Within ML-r²SCAN, the (102) surface of TiV9W2Si4 (space group P-4m2) is found to have a surface energy of 2.68 J/m².

Within ML-r²SCAN, the In1 Ta5 W2 (210) surface (space group I4/mcm, tetragonal) is found to have a surface energy of 2.75 J/m².

Within ML-r²SCAN, the (110) surface of CaB2O4 (space group Pccn) is found to have a surface energy of 0.64 J/m².

the Mg2 Ni1 Rh1 (211) surface (space group P4/mmm, tetragonal) was studied in ML-r²SCAN, where its surface energy equals 1.73 J/m².

the Al1 Cu4 Sb1 Ti2 (201) surface (space group P4/mmm, tetragonal) was studied in ML-r²SCAN, where its surface energy equals 1.46 J/m².

The (111) surface of LiIn2Ga4 (space group Fmmm) was studied in ML-r²SCAN, where its surface energy equals 0.52 J/m².

Within ML-r2SCAN+rVV10, the (11-20) surface of Bi3W4P3S8 (space group P3) is found to have a surface energy of 1.65 J/m².

Within ML-r²SCAN, the (01-12) surface of Sc3N2O (space group P-3m1) is found to have a surface energy of 1.35 J/m².